| Formula | Symmetry | Method | Result |
|---|---|---|---|
| ZnP$_2$S$_6$ | C2/c | ML-r2SCAN | average linear thermal expansion coefficient at 300 K 12.8 ×10⁻⁶ K⁻¹ |
| GaCu$_3$B | P4/mbm | ML-r²SCAN, quasi-harmonic to first order | average linear CTE at 300 K (r2SCAN) 16.1 ×10⁻⁶ K⁻¹ |
| Li4Ta3NbO12 | R3 | ML-r2SCAN | average linear thermal expansion coefficient at 300 K 11.5 ×10⁻⁶ K⁻¹ |
| MgAlAsS | Pmm2 | ML-r²SCAN+rVV10, quasi-harmonic to first order | average linear CTE at 300 K (r2SCAN) 4.8 ×10⁻⁶ K⁻¹ |
| Cr$_2$Zn$_2$Al$_2$Ba$_3$ | Imm2 | ML-r²SCAN, quasi-harmonic to first order | average linear CTE at 300 K (r2SCAN) 17.6 ×10⁻⁶ K⁻¹ |
| Hg$_3$CrZnNa$_2$Te$_6$ | P$\bar{1}$ | ML-r²SCAN+rVV10 | average linear thermal expansion coefficient at 300 K 18.0 ×10⁻⁶ K⁻¹ |
| ZnSnBiP | P4/mmm | ML-r²SCAN, quasi-harmonic to first order | average linear CTE at 300 K (r2SCAN) 17.8 ×10⁻⁶ K⁻¹ |
| KTaSiGeO7 | Cc | ML-r²SCAN, quasi-harmonic to first order | average linear CTE at 300 K (r2SCAN) 5.4 ×10⁻⁶ K⁻¹ |
| Er$_2$Sr$_3$O$_5$Cl$_2$ | I4/mmm | ML-r2SCAN | average linear thermal expansion coefficient at 300 K 14.2 ×10⁻⁶ K⁻¹ |
| Cu$_3$V$_2$O$_8$ (copper(II) orthovanadate) | Cmce | ML-r2SCAN | average linear thermal expansion coefficient at 300 K 8.4 ×10⁻⁶ K⁻¹ |
| TaGeBi | Cmcm | ML-r²SCAN+rVV10, quasi-harmonic to first order | average linear CTE at 300 K (r2SCAN) 10.9 ×10⁻⁶ K⁻¹ |
| Al$_7$LuN$_8$ | Cm | ML-r2SCAN | average linear thermal expansion coefficient at 300 K 3.2 ×10⁻⁶ K⁻¹ |